These calculated values have been blurred a little, so none is exact

With approximate HSE06, we obtain for the ($\mathrm{F_{O}}$–$\mathrm{V_{Be}}$) defect complex in wurtzite beryllium oxide a (1+/0) donor level above the valence band of 1.33 eV. Calculations on the ($\mathrm{Hf_{Si}}$–$\mathrm{Si_{N}}$) defect complex in beta-silicon nitride with approximate HSE06 yield a (1−/2−) double acceptor level above the valence band of 4.61 eV. Calculations on B on Ge's site next to Ga on Ge's site in diamond-cubic Ge (Fd-3m) with approximate HSE06 yield an E$_{bind}$ for neutral defects (energy released on pairing) of -0.36 eV. Calculations on migration of the $\mathrm{Sn_{Ir}}$–$\mathrm{V_{Ir}}$ pair in iridium with approximate r2SCAN yield a three-dimensional migration energy of 2.97 eV. Calculations on interstitial P diffusion in rutile germanium dioxide (q=+3) with approximate HSE06 yield a three-dimensional migration energy of 2.9 eV. Calculations on the ($\mathrm{Si_{B}}$–$\mathrm{V_{B}}$) defect complex in boron nitride (F$\bar{4}$3m, No. 216) with approximate HSE06 yield an E$_{bind}$ for neutral defects (energy released on pairing) of 4.5 eV. Calculations on the ($\mathrm{Mg_{Si}}$–$\mathrm{S_{C}}$) defect complex in 4H-silicon carbide with approximate HSE06 (remark: at or just beyond a band edge in HSE06) yield a (2+/1+) double donor level above the valence band of -1.09 eV. Calculations on N on O's site next to Ta on Hf's site in monoclinic HfO2 (P21/c) with approximate HSE06 yield an E$_{bind}$ for $\mathrm{N_{O}}^{1-}$ + $\mathrm{Ta_{Hf}}^{0}$ -> ($\mathrm{N_{O}}$-$\mathrm{Ta_{Hf}}$)$^{1-}$ (energy released on pairing) of 0.45 eV. With approximate HSE06, we obtain for the ($\mathrm{As_{Si}}$–$\mathrm{B_{Si}}$) defect complex in alpha-quartz silica an E$_{bind}$ for neutral defects (energy released on pairing) of 4.29 eV. With approximate HSE06, we obtain for the ($\mathrm{C_{N}}$–$\mathrm{H_{i}}$) defect complex in gallium nitride an E$_{bind}$ for $\mathrm{C_{N}}^{1-}$ + $\mathrm{H_{i}}^{1+}$ -> ($\mathrm{C_{N}}$-$\mathrm{H_{i}}$)$^{0}$ (energy released on pairing) of 1.44 eV. Calculations on the ($\mathrm{B_{Al}}$–$\mathrm{Li_{Al}}$) defect complex in aluminum nitride with approximate HSE06 (remark: the host may rearrange around B_Al–Li_Al(+2); the host may rearrange around B_Al–Li_Al(+1)) yield a (2+/1+) double donor level above the valence band of 0.52 eV. With approximate r2SCAN, we obtain for interstitial vanadium diffusion in θ-alumina (q=+2, unpaired electrons: 3) (remark: r2SCAN's barrier changed by +0.36 eV from the smaller supercell to the larger, so it may not be converged in the cell's size; By the program's test, r2SCAN's top is a crossing of two electronic states, and not a smooth saddle) an E$_{mig}$ along [0 1 0] of 0.76 eV.